Machine-learning estimates, not calculations

SiO2 (space group P3221), Fe migration by the interstitial mechanism, α-quartz, charge 0 by ML-estimated r2SCAN meta-GGA -> migration barrier 0.28 eV
zircon-type ZrSiO4 (space group I4_1/amd, no. 141), diffusion of the Cl_O-Vac_O complex, q = +3 by ML-predicted r2SCAN meta-GGA -> migration barrier 2.72 eV
theta-Al2O3 (space group C2/m, no. 12), substitutional W impurity at the Al site complexed with a vanadium interstitial defect by ML-predicted HSE06 hybrid DFT -> pairing energy for W_Al (q = +1) + vanadium_i (q = +2) ⇌ (W_Al-vanadium_i) (q = +3) (positive = bound) -0.92 eV
zinc-blende SiGe (space group F-43m), Pt on Si's site next to interstitial H, an ordered alloy by ML-predicted HSE06 hybrid DFT -> pairing energy for Fermi level at the conduction band minimum (positive = bound) 0.39 eV
wurtzite AlN (space group P63mc), Be on Al's site next to Na on Al's site by ML-HSE06 hybrid DFT -> pairing energy for Be_Al (q = -1) + Na_Al (q = -1) ⇌ (Be_Al-Na_Al) (q = -2) (positive = bound) 0.11 eV
rock salt MgO (space group Fm-3m, no. 225), diffusion of the Sb_Mg-Vac_Mg complex, q = +1 by estimated r2SCAN meta-GGA -> migration barrier 3.46 eV
cubic In2O3, native In interstitial complexed with a vanadium interstitial defect by surrogate HSE06 hybrid DFT (remark: shallow levels aren't counted) -> (+5/+4) transition level above the valence band 1.57 eV
beta-Si3N4 (space group P6_3/m, no. 176), C–Zn complex (C_N–Zn_Si) by ML-predicted HSE06 hybrid DFT -> pairing energy for neutral pair from neutral constituents (positive = bound) 2.07 eV
ZnTe (space group F-43m), Cl on Te's site next to S on Te's site by ML-estimated HSE06 hybrid DFT -> pairing energy for neutral pair from neutral constituents (positive = bound) 0.18 eV
Ge-I, As–F complex (As_Ge–F_Ge) by ML-HSE06 hybrid DFT (remark: shallow levels aren't counted) -> (+2/+1) double donor level above the valence band 0.19 eV
HfZrO4 (space group Pc), Cu on Hf's site next to W on Zr's site, an ordered alloy by ML-HSE06 hybrid DFT (remark: shallow levels aren't counted) -> (-5/-6) transition level below the conduction band 0.14 eV
cubic diamond (C), As–K complex (As_C–K_i) by surrogate HSE06 hybrid DFT (remark: shallow levels aren't counted) -> (0/-1) acceptor level above the valence band 5.08 eV
GeO2 (space group P42/mnm), Cr migration by the interstitial mechanism, rutile, charge +1 by ML-estimated HSE06 hybrid DFT -> migration barrier 0.46 eV
monoclinic HfO2, Mg–Na complex (Mg_Hf–Na_Hf) by ML-estimated HSE06 hybrid DFT (remark: shallow levels aren't counted) -> (0/-1) acceptor level above the valence band 0.86 eV
4H-SiC (space group P6_3mc, no. 186), As–B complex (As_C–B_C) by ML-predicted HSE06 hybrid DFT -> pairing energy for neutral pair from neutral constituents (positive = bound) 3.07 eV
cubic BAs (space group F-43m, no. 216), vacancy–Ni complex (Vac_B–Ni_i) by ML-HSE06 hybrid DFT (remark: shallow levels aren't counted) -> (-2/-3) triple acceptor level above the valence band 1.79 eV
anatase TiO2, Ba–Cu complex (Ba_Ti–Cu_Ti) by ML-HSE06 hybrid DFT -> pairing energy for Ba_Ti (q = -1) + Cu_Ti (q = -1) ⇌ (Ba_Ti-Cu_Ti) (q = -2) (positive = bound) 0.96 eV
diamond cubic Si (space group Fd-3m), Co on Si's site next to Pd on Si's site by surrogate HSE06 hybrid DFT -> pairing energy for Co_Si (q = -1) + Pd_Si (q = 0) ⇌ (Co_Si-Pd_Si) (q = -1) (positive = bound) 1.15 eV
2H-MoS2 (space group P63/mmc), As on Mo's site next to Y on Mo's site by ML-predicted HSE06 hybrid DFT -> pairing energy for As_Mo (q = -1) + Y_Mo (q = -1) ⇌ (As_Mo-Y_Mo) (q = -2) (positive = bound) 0.22 eV
rhombohedral LiTaO3 (space group R3c, no. 161), Fe interstitial migration, q = +3 by ML-estimated HSE06 hybrid DFT -> migration barrier 1.79 eV
BN (space group F-43m, no. 216), I–Si complex (I_N–Si_N) by ML-predicted HSE06 hybrid DFT -> pairing energy for neutral pair from neutral constituents (positive = bound) 3.77 eV
zinc-blende GaAs (space group F-43m), In on Ga's site next to Ta on Ga's site by ML-estimated HSE06 hybrid DFT -> pairing energy for In_Ga (q = 0) + Ta_Ga (q = 0) ⇌ (In_Ga-Ta_Ga) (q = 0) (positive = bound) 0.06 eV
HfSiO4 (space group I41/amd), vacancy of Si next to interstitial Co by ML-HSE06 hybrid DFT (remark: shallow levels aren't counted) -> (-1/-2) double acceptor level above the valence band 3.35 eV
β-Ga2O3 (space group C2/m, no. 12), diffusion of the Br_O-Vac_O complex, q = +1 by ML-estimated r2SCAN meta-GGA -> migration barrier 3.43 eV
3C-GaP, vacancy–Ni complex (Vac_P–Ni_i) by estimated HSE06 hybrid DFT (remark: shallow levels aren't counted) -> (-2/-3) triple acceptor level above the valence band 2.13 eV
monoclinic ZrO2 (space group P21/c), C on Zr's site next to Nb on Zr's site by ML-HSE06 hybrid DFT -> pairing energy for C_Zr (q = -3) + Nb_Zr (q = -1) ⇌ (C_Zr-Nb_Zr) (q = -4) (positive = bound) 0.43 eV
cubic Y2O3 (space group Ia-3, no. 206), Cl–Li complex (Cl_O–Li_Y) by estimated HSE06 hybrid DFT (remark: shallow levels aren't counted) -> (+3/+2) triple donor level above the valence band 0.36 eV
wurtzite GaN (space group P63mc), Fe on Ga's site next to Hf on Ga's site by surrogate HSE06 hybrid DFT -> pairing energy for Fe_Ga (q = -1) + Hf_Ga (q = +1) ⇌ (Fe_Ga-Hf_Ga) (q = 0) (positive = bound) 0.7 eV
InGaZnO4 (space group P2/m, no. 10), Zr–vacancy complex (Zr_Ga–Vac_Zn), ordered alloy by surrogate HSE06 hybrid DFT (remark: shallow levels aren't counted) -> (+2/+1) double donor level below the conduction band 2.31 eV
wurtzite ZnO, Fe–Na complex (Fe_Zn–Na_Zn) by estimated HSE06 hybrid DFT -> pairing energy for Fe_Zn (q = +1) + Na_Zn (q = -1) ⇌ (Fe_Zn-Na_Zn) (q = 0) (positive = bound) 0.63 eV
rhombohedral LaAlO3 (space group R-3c), Mo on Al's site next to interstitial Na by ML-predicted HSE06 hybrid DFT -> pairing energy for Mo_Al (q = +2) + Na_i (q = +1) ⇌ (Mo_Al-Na_i) (q = +3) (positive = bound) -0.2 eV
SnO2 (space group P42/mnm), Y migration by the vacancy mechanism, rutile, on Sn's site, paired with a vacancy of Sn, charge -5 by estimated HSE06 hybrid DFT -> migration barrier 2.78 eV